# A fitted model's guesses for materials that may not exist (not calculations)

- Nb4VO12 [P1]: ML-r2SCAN c_V(298 K) 0.506 kJ/(kg K)
- CuInTeSb [Cc]: ML-r²SCAN+rVV10 c_V(298 K) 0.226 kJ/(kg K)
- monoclinic NbMnO4 [C2/m]: ML-r²SCAN+U c_V(298 K) 0.527 kJ/(kg K)
- tetragonal RaWO4 [I41/a]: ML-r2SCAN c_V(298 K) 0.249 kJ/(kg K)